Hf4Al3Fe3Cu2 (R3m, no. 160) / ML-r²SCAN / binding energy per atom relative to free atoms (SOC included) 5.0 eV per atom
HfGa2As (P4/mmm, no. 123) / ML-r²SCAN / density of electronic states at ε_F 0.40 per eV per atom
N9H6Se2 (P-1, no. 2) / ML-r²SCAN+rVV10 shifted to the HSE06 gap / estimated energy difference ΔE (absorption onset minus band gap) 0.11 eV
Si2Pd10Ru9Pt5 (P2/c, no. 13) / ML-r²SCAN / stiffness matrix element C13 175 GPa
Y6ScSe4 (Cmcm, no. 63) / ML-r²SCAN+rVV10 / theoretical density 5.3 g cm⁻³
melt-quenched amorphous In2O3-SnO2-WO3 (molar ratio 58.7:23.8:17.5) / ML-r²SCAN with HSE06's shift (remark: a learned potential made the glass; this method failed a lab check) / refractive index at 633 nm 2.11
BiLaS3 (R3c) / ML-r²SCAN / stiffness matrix element C12 50 GPa
NaCaSe2 (R-3m, no. 166) / ML-HSE / theoretical density 3.5 g cm⁻³